Predictions of a model fitted to DFT for known or invented materials.

With ML-r²SCAN+rVV10, we obtain for the interface between Ag(001) and BaWO4(001) (scheelite structure) (remark: this method failed a lab check) a work of separation of 0.49 J/m².

Calculations on monoclinic magnesium mercury zinc telluride Mg2HgZn2Te5 [C2] (temperature: 300) with ML-DFT-r2SCAN yield a mean lattice thermal conductivity with one isotope of each element at 300 K by the Boltzmann equation in r2SCAN of 2.26 W/(m K).